# Properties predicted by machine learning for possibly hypothetical materials (not first-principles results)

Pnma CuSbS2(001) on I-43m Ca4Al6O13(100) by ML-r2SCAN+rVV10 with HSE06 band edges → valence band offset (film relative to the substrate) 1.8 eV